Estimated by a model fitted to DFT

| Formula | Case | Theory | Binding energy (positive if they attract) (Cu_i(+3) + K_i(+1) → Cu_i–K_i(+4)) [eV] |
|---|---|---|---|
| monoclinic HfO2 | interstitial Cu next to interstitial K | ML-HSE06 | -0.42 |